At the ML-r2SCAN+rVV10 level, Nb2Ni5GeAs3 (Cmmm) shows an atomization energy per atom of 5.07 eV atom⁻¹. According to ML-r2SCAN, YScCu2 (Fm-3m, No. 225) has a L* value of 69.1. According to ML-r2SCAN, the Er2Ge2O7(111) surface (C2/m, No. 12) (remark: 4f levels left out) has a predicted E_gap at the surface of 4.24 eV. At the ML-r2SCAN level, LaFePt2 (Pmmn, No. 59) shows an interband contribution to ε2 at 5 eV of 8.27. At the ML-r2SCAN level, Ba2Sn3Hg3PPt7 (P-4m2, No. 115) shows a spin-orbit-corrected formation energy per atom of -0.54 eV atom⁻¹. According to ML-r2SCAN, NaMgScMoO6 (C2) has a predicted Eg^dir of 3.14 eV. According to ML-r2SCAN + SOC, (NH4)2MoSe4 (Pnma, No. 62) has a spin-splitting parameter α of the conduction band of 0.0000 eV Å. At the ML-r2SCAN level, Ni2RhCu8 (Immm, No. 71) shows an opaque-surface solar absorptance α_sol of 33.1 %.